Estimates for ideal, clean interfaces

{"formula": "PdCu₃ (100) (Pm3̄m)/ScNiSb (100) (F4̄3m)", "xc": "surrogate r2SCAN+rVV10", "remark": "this method failed a lab check: work of separation", "ideal work of separation (W_sep) [J/m^2]": 2.79}
{"formula": "HfC (100) (Fm3̄m)/TlInSe₂ (100) (I4/mcm)", "xc": "surrogate r2SCAN+rVV10", "remark": "this method failed a lab check: work of separation", "ideal work of separation (W_sep) [J/m^2]": 0.58}
{"formula": "Ag (111) (Fm3̄m)/UO₃ (100) (Pm3̄m)", "xc": "surrogate r2SCAN+rVV10", "remark": "this method failed a lab check: work of separation", "ideal work of separation (W_sep) [J/m^2]": 0.75}
{"formula": "Fm-3m CaS(100) on Ibam SiS2(110)", "xc": "surrogate r2SCAN+rVV10", "ideal work of separation (W_sep) [J/m^2]": 0.21}
{"formula": "FePt (101) (P4/mmm)/BaO (100) (Fm3̄m)", "xc": "surrogate r2SCAN+rVV10", "remark": "this method failed a lab check: work of separation", "ideal work of separation (W_sep) [J/m^2]": 0.71}
{"formula": "Co₂Al₉ (101) (P2₁/c)/NiMnSb (111) (F4̄3m)", "xc": "surrogate r2SCAN+rVV10", "ideal work of separation (W_sep) [J/m^2]": 3.02}
{"formula": "CoAl (111) (Pm3̄m)/Cr₃C (001) (Pnma)", "xc": "surrogate r2SCAN+rVV10", "ideal work of separation (W_sep) [J/m^2]": 5.37}
{"formula": "ScNi₂ (100) (Fd3̄m)/BaS (100) (Fm3̄m)", "xc": "surrogate r2SCAN+rVV10", "remark": "this method failed a lab check: work of separation", "ideal work of separation (W_sep) [J/m^2]": 1.18}
{"formula": "HoHg (100) (Pm3̄m)/Lu₂O₃ (100) (Ia3̄)", "xc": "surrogate r2SCAN+rVV10", "remark": "this method failed a lab check: work of separation", "ideal work of separation (W_sep) [J/m^2]": 1.98}
{"formula": "MnPd (110) (P4/mmm)/Sr₂SnS₄ (010) (Ama2)", "xc": "surrogate r2SCAN+rVV10", "remark": "this method failed a lab check: work of separation", "ideal work of separation (W_sep) [J/m^2]": 1.21}
{"formula": "Ba₃MgNb₂O₉ (0001) (P3̄m1)/BN (0001) (P6₃/mmc)", "xc": "surrogate r2SCAN+rVV10", "ideal work of separation (W_sep) [J/m^2]": 0.51}
{"formula": "ZrGe₂ (021) (Cmcm)/Ir₃Ge₇ (110) (Im3̄m)", "xc": "surrogate r2SCAN+rVV10", "ideal work of separation (W_sep) [J/m^2]": 2.1}